# Machine-learning estimates for materials that may not exist

## Al3SbTe2Se [Pc, no. 7], substitutional Mg on the Al site (MgAl)
an ML model of the study of a defect (r²SCAN+rVV10, against HSE06's band edges, with one trapped carrier's self-interaction removed) results
remark: further charges may be stable
E_form (mid-gap Fermi level, growth conditions favoring the defect): 0.71 eV

## Ti2Nb3C [C2/m]
ML-r2SCAN results
shear modulus of elasticity: 50 GPa

## Ac2PoO2 [I4/mmm]
ML-HSE06 results
estimated bandgap: 2.47 eV

## Sr3ZnCd4Se3SO4 [P-1, no. 2]
ML-r2SCAN results
ε∞: 5.21

## Zr5Ge2Sb2 [Cmce, no. 64]
ML-r2SCAN results
plasma frequency: 1.90 eV

## CuAu8Zn2 [C2/m], (111) surface
ML-r2SCAN results
electron work function: 4.81 eV

## Ca2MgS3 [P-3m1, no. 164], substitutional Y on the Ca site (YCa)
ML-r²SCAN+rVV10 with HSE06 band edges results
remark: further charges may be stable
ε(+/0) − Ev: 3.42 eV

## 6H-SiC(000-1) contacted by dicopper antimonide
ML-r2SCAN results
interfacial energy σ: 1.60 J/m²

## AuCu on O-terminated diamond(111)
ML-r²SCAN with HSE06 band edges results
remark: this method failed a lab check
ΦBn: 3.82 eV

## MgCo5MnO12 [P1, no. 1]
ML-r²SCAN+U results
estimated bandgap: 1.38 eV

## Ca5Ge3O11 [P-1, no. 2], substitutional N on the O site (NO)
ML-HSE06 results
remark: further charges may be stable
ε(0/−) − Ev: 1.56 eV

## SrYAuS3 (100) [Cmcm, no. 63]
ML-RPBE results
RPBE ΔE_ads(*H): 0.78 eV